# Surrogate-model predictions for materials that may not exist (not simulated directly)

Calculations on Zn₄AlPTe₄ (space group #113) with ML-r2SCAN+rVV10 yield a formation energy of -0.51 eV/atom.
With ML-r2SCAN+rVV10, we obtain for Al₀.₇₆Bi₀.₂₄O₁.₅ glass (remark: a learned potential made the glass) a Young's modulus of 111 GPa.